Rough figures, taken from calculations and perturbed at random

formula, system, theory, binding energy of the complex formed via Y_Hf(-1) + Li_i(+1) → Y_Hf–Li_i(0) [eV]
monoclinic HfO2, Y on Hf's site next to interstitial Li, approximate HSE06, 0.24